crystal	symmetry	case	functional	remark	result
Zr5AuZn4	Cmcm	-	ML-DFT-r2SCAN	-	formation energy -0.33 eV/atom
RhCoFe2	Pmma	(0 0 1) surface plane	ML-DFT-r2SCAN	-	work function 4.76 eV
Ba6ON2F3	C2/m	(20-1) surface	ML-DFT-r2SCAN	-	surface energy 0.31 J/m2
non-crystalline Al0.42Mg0.38Ti0.1Hf0.1Ox	-	-	ML-r2SCAN with HSE06's shift	a learned potential made the glass; this method failed a lab check	estimated Tauc gap 4.61 eV
In2GeS4	C2/m	(201) surface, from the bulk band edges	ML-DFT-r2SCAN	-	ionization potential 5.24 eV
Ba8SiGe7N16	Cmc21	(0 1 0) surface plane	ML-DFT-r2SCAN	-	ionization potential 2.07 eV
a-Si0.9P0.1O2.05/Si insulator-semiconductor interface	-	-	ML-r2SCAN with hybrid band edges	a learned potential made the glass; this method failed a lab check	electron barrier 3.18 eV
SbPO3	P21/c	point defect P_{i}	ML-DFT-HSE06	further charges may be stable	transition level above valence band (0/-1) 2.62 eV
amorphous Ga69Al27La4 oxide	-	-	an ML model of a learned potential	-	density 4.08 g/cm³
CsHo2Se3	P-3m1	-	ML-DFT-r2SCAN	-	bulk modulus 48.9 GPa
Sc(0001) on KCl(110) (rock salt structure)	-	-	ML-r2SCAN+rVV10	this method failed a lab check	work of separation 0.59 J/m²
WBeN2	R3m	point defect V_{N}	ML-DD-RSH-CAM	further charges may be stable	transition level above valence band (+1/0) 0.56 eV